BaSc2Se4 (Cmcm) | ML-r2SCAN+rVV10 | shear modulus μ: 32.7 GPa
Ba(O2)2 (P-1) | ML-PBE0 | optical permittivity ε_opt: 2.72
amorphous Ba52La48 oxynitride with 39% N | ML-r2SCAN with HSE06's shift (remark: a learned potential made the glass; this method failed a lab check) | predicted optical band gap (Tauc): 2.50 eV
Sn3Pb on an Al2O3 substrate | ML-r²SCAN (remark: a learned potential made the glass) | work of separation W_sep without relaxation: 0.35 J/m2
C14H10O2 (P-1) | ML-r2SCAN+rVV10 | average electron effective mass: 4.0 m0
a-Se0.47Ge0.28Te0.25 | ML-r2SCAN+rVV10 (remark: a learned potential made the glass) | volumetric mass density: 4.59 g cm⁻³
Ce7ZrO16 (P1), interstitial O | ML-HSE06 (remark: further charges may be stable) | transition level ε(1+/0) measured from the VBM: 0.98 eV
K2Li2ZrSe4 (C2/m), W_Zr | ML-r2SCAN with HSE06 band edges (remark: further charges may be stable) | transition level ε(0/1-) measured from the VBM: 1.61 eV
ZnSiAsP (Cc), As on Si's site, in the growth that favours it most | ML-r2SCAN with HSE06 band edges (remark: further charges may be stable) | formation energy for EF in the middle of the band gap: 1.05 eV
Pt (001)/TiO2 (001) (anatase type) | ML-r2SCAN+rVV10 with HSE06 band edges | φBn: 0.73 eV
La9Mg6ScIn2 (R-3m) | ML-r²SCAN | predicted energy band gap: 0.00 eV
a-Sc0.64Ti0.36O1.68 | ML-r²SCAN (remark: a learned potential made the glass) | low-frequency dielectric constant: 23.9
Al0.8125In0.1875Sb/In0.9375Ga0.0625P0.625Sb0.375 heterojunction grown on GaSb(001) | ML-HSE06+SOC (remark: this method failed a lab check) | conduction band offset of In0.9375Ga0.0625P0.625Sb0.375 with respect to In0.1875Al0.8125Sb: -0.96 eV
K2BaTe2 (R-3m) | ML-r²SCAN | formation enthalpy: -1.55 eV per atom
Ag2SnSeS2 (Cmc21), Sn vacancy | ML-DD-RSH-CAM (remark: further charges may be stable) | transition level ε(0/1-) measured from the VBM: 0.87 eV
SiGe3–Pr2Si2O7 interface | ML-r2SCAN with hybrid band edges (remark: a learned potential made the glass; this method failed a lab check; 4f levels left out) | conduction band discontinuity (Pr2Si2O7 relative to SiGe3): 3.07 eV
AgZn4Ge4 (I4/mmm), (1 0 1) facet | ML-RPBE | Ead of H using RPBE: 0.30 eV
Na2Ca4Sn7Sb2O24 (P-1) | ML-r²SCAN | bulk modulus: 110 GPa
Ag3TaTe4 (P-43m) | ML-HSE06 | predicted energy band gap: 1.92 eV
ZrSnS3 (Pnma), Dy on Zr's site | ML-r2SCAN+rVV10 with HSE06 band edges (remark: further charges may be stable; 4f levels left out) | transition level ε(0/1-) measured from the VBM: 0.03 eV
OsIn3 (P42/mnm), v_In | ML-DD-RSH-CAM (remark: further charges may be stable) | transition level ε(1+/0) measured from the VBM: 0.29 eV
ZrBi/ZnSe (110) Schottky contact | ML-r²SCAN | interfacial energy σ: 0.00 J/m2
LiHg2PS4 (Pmn21), v_S, under the most favorable growth conditions for the defect | ML-r2SCAN+rVV10 with HSE06 band edges (remark: further charges may be stable) | formation energy for EF in the middle of the band gap: 0.96 eV
LiAgGeO2 (Cm), (1 0 -1) facet | ML-r²SCAN | WF: 4.24 eV